Approximate values from a learned model for possibly hypothetical materials (not calculations)

- HfS$_{2}$ monolayer/Tl(10$\bar{1}$0) interface: ML-r2SCAN+rVV10 work of separation without relaxation 0.50 J/m²
- LaCu3S3 [P-31m], at 300 K: ML-r2SCAN isotopically pure κ$_{ph}$ 1.41 W/(m·K)
- Ba4Sr3Lu5Mg4Hg [Pm], (10-1) surface: ML-r2SCAN E$_{surf}$ 0.51 J/m²
- Mg3Pd4Au [Cmmm]: ML-r2SCAN formation enthalpy -0.64 eV atom⁻¹
- Sr$_{24}$TiGe$_{7}$O$_{40}$ [Imm2]: ML-r2SCAN estimated energy gap 3.42 eV
- Ba$_{15}$Li$_{4}$Ho$_{4}$Sc$_{15}$ [P4/mmm]: ML-r2SCAN+rVV10 formation enthalpy 0.10 eV atom⁻¹
- WPt$_{4}$ [I4/m]: ML-r2SCAN intrinsic resistivity at 300 K 32.1 μΩ cm
- zinc tin trioxide [R$\bar{3}$], Al$_{Sn}$: ML-r2SCAN with HSE06 band edges (remark: further charges may be stable) ε(-/0) − E$_{v}$ 1.21 eV
- ZrNCl monolayer/ZrSiTe interface: ML-r2SCAN+rVV10 with HSE06 band edges (remark: this method failed a lab check) n-type Schottky barrier 0.34 eV
- orthorhombic Li$_{2}$PdO$_{2}$(001) deposited on tetragonal BiOCl(001): ML-r2SCAN+rVV10 with HSE06 band edges ΔE$_{v}$ (film relative to the substrate) 2.70 eV
- ScAl3 on ZnTe(110): ML-r2SCAN interfacial energy per unit area (γ$_{int}$) 0.62 J/m²
- monoclinic In$_{6}$S$_{7}$(001) covered by orthorhombic Cu$_{2}$GeTe$_{3}$(101): ML-r2SCAN+rVV10 (remark: this method failed a lab check) work of separation (WoS) 0.59 J/m²
- CaSrScGaSnO$_{3}$ [P4/nmm], (102) surface: ML-r2SCAN E$_{surf}$ 0.76 J/m²
- boron nitride [P6$_{3}$mc], N$_{i}$: an ML model of the study of a defect (r2SCAN, against HSE06's band edges) (remark: further charges may be stable) energy of formation of the defect with the Fermi energy at the gap centre, in the growth limit that favours it 8.42 eV
- VAcO$_{4}$ [P$\bar{1}$]: ML-r2SCAN electron effective mass 8.3 m0
- MgSc$_{2}$O$_{4}$ [I222]: ML-r2SCAN estimated energy gap 4.50 eV
- CeAl$_{4}$ZnIr$_{6}$ [R$\bar{3}$m]: ML-r2SCAN shear modulus of elasticity 101 GPa
- amorphous SiO$_{2}$/HfO$_{2}$ with a dipole layer of Hg oxide (3.6×10¹⁴ cations/cm²): ML-r2SCAN (remark: a learned potential made the glass; this method failed a lab check; the HfO2 is largely crystalline) threshold voltage shift -0.661 V
- W$_{2}$Te$_{3}$ [P$\bar{3}$1c]: ML-r2SCAN average linear thermal expansion coefficient at 300 K 11.0 ppm/K
- amorphous Zr$_{0.65}$Sc$_{0.25}$Pb$_{0.1}$O$_{1.775}$: ML-r2SCAN+rVV10 (remark: a learned potential made the glass) dens. 5.51 g/cc
- TiZn$_{15}$ [P$\bar{6}$m2]: ML-r2SCAN+rVV10 formation enthalpy -0.04 eV atom⁻¹
- amorphous Ge16Si19S51Te14: ML-r2SCAN+D3 (remark: a learned potential made the glass) per-atom formation energy -0.39 eV atom⁻¹
- K2SrSn(NO2)6 [Fm-3]: ML-r2SCAN+U hole effective mass 3.3 m0
- Y$_{2}$MoO$_{4}$(TeO$_{3}$)$_{2}$ [P2$_{1}$/c], Mo$_{Te}$: ML-r2SCAN+rVV10 with HSE06 band edges (remark: further charges may be stable) ε(0/+) − E$_{v}$ 2.87 eV